Surrogate-model predictions

crystal & method & work per unit area to separate the interface into two free surfaces [J/m²] \\
\hline
tetragonal Ga2AsP (112) [zincblende (110)]/rhombohedral RbLaO2 (10-14) stack & surrogate r²SCAN+rVV10 & 0.63 \\
trigonal TiTe2 (0001)/rhombohedral PdCoO2 (01-12) stack & surrogate r²SCAN+rVV10 & 0.58 \\
rock-salt TbAs (100)/Heusler Co2MnGe (100) stack & surrogate r²SCAN+rVV10 & 3.05 \\
hexagonal TiB2 (10-11)/hexagonal TaS2 (0001) stack & surrogate r²SCAN+rVV10 & 1.64 \\